Neural-network predictions for known or invented materials (not calculations).

Ba3Si2Ga2 [C2/m, No. 12] was studied in ML-r2SCAN, where its T_vis of a 10 nm film equals 33.6 %. VIn9GePb15O5 [P4/mmm, No. 123] was studied in ML-r2SCAN, where its T_vis of a 10 nm film equals 17.5 %. Sr2AuGe2Si [Fmmm, No. 69] was studied in ML-r2SCAN, where its T_vis of a 10 nm film equals 26.4 %. NbOsB2 [Pnma, No. 62] was studied in ML-r2SCAN, where its T_vis of a 10 nm film equals 18.3 %. Within ML-r2SCAN, TiPdAu [I4mm, No. 107] is found to have a T_vis of a 10 nm film of 21.4 %. Ti6HfIr5 [Cmmm, No. 65] was studied in ML-r2SCAN, where its T_vis of a 10 nm film equals 17.3 %. Within ML-r2SCAN, Sn4Ni2Al5 [P2/m] is found to have a T_vis of a 10 nm film of 14.0 %. Pd9SnBi2 [P4/mmm, No. 123] was studied in ML-r2SCAN, where its T_vis of a 10 nm film equals 14.6 %. Within ML-r2SCAN, Mn2Pt [I41/amd, No. 141] is found to have a T_vis of a 10 nm film of 15.1 %. Zr4SnN2P [P-6m2] was studied in ML-r2SCAN, where its T_vis of a 10 nm film equals 22.8 %. Mg2Cu3Zn5 [P-4m2, No. 115] was studied in ML-r2SCAN, where its T_vis of a 10 nm film equals 20.4 %. Within ML-r²SCAN+rVV10, Ca2La3Bi3Mo5P4 [C2/m] is found to have a T_vis of a 10 nm film of 25.2 %. Co6P4Pt19O3 [P-3m1] was studied in ML-r2SCAN, where its T_vis of a 10 nm film equals 21.9 %. Within ML-r2SCAN, Ni4Ir2Rh [P4/mmm, No. 123] is found to have a T_vis of a 10 nm film of 13.1 %. HfCoCu2 [I4/mmm, No. 139] was studied in ML-r2SCAN, where its T_vis of a 10 nm film equals 17.0 %. BaZnGe [P63/mmc, No. 194] was studied in ML-r2SCAN, where its T_vis of a 10 nm film equals 38.8 %. Sr6Al2FeRh2Au7 [I4/mmm, No. 139] was studied in ML-r2SCAN, where its T_vis of a 10 nm film equals 35.6 %. Within ML-r2SCAN, MoCrAl3Si [R-3m, No. 166] is found to have a T_vis of a 10 nm film of 24.9 %. Be3Pb2S2 [R-3m, No. 166] was studied in ML-r2SCAN, where its T_vis of a 10 nm film equals 38.8 %. Zr3Ti3Zn2Ru4 [P63mc, No. 186] was studied in ML-r2SCAN, where its T_vis of a 10 nm film equals 16.3 %. Within ML-r2SCAN, InBi3Te2Au6 [F-43m, No. 216] is found to have a T_vis of a 10 nm film of 19.1 %. Within ML-r2SCAN, SmPdIn [Pnma] is found to have a T_vis of a 10 nm film of 28.4 %. Within ML-r2SCAN, Si2SbPt [R3m, No. 160] is found to have a T_vis of a 10 nm film of 29.2 %. NbRh4In3 [I4/mmm, No. 139] was studied in ML-r2SCAN, where its T_vis of a 10 nm film equals 16.0 %.